Estimated by a model fitted to DFT

| Formula | Method | Remark | Work of separation [J/m²] |
|---|---|---|---|
| R-3m molybdenum diboride (10-14)/Pnma cobalt monoboride (001) junction | ML-predicted r2SCAN+rVV10 | - | 4.38 |
| P63/mmc strontium(10-11)/P63/mmc SrAgP(0001) junction | ML-predicted r2SCAN+rVV10 | this method failed a lab check: work of separation | 1.69 |
| Pm-3m lanthanum hexaboride (111)/Pnnm iron diphosphide (001) junction | ML-predicted r2SCAN+rVV10 | this method failed a lab check: work of separation | 2.34 |
| Pb(111) on Nb2C(0001) (anti-CdI2 structure) | ML-predicted r2SCAN+rVV10 | this method has passed no lab check, and failed one on pairs that react | 2.65 |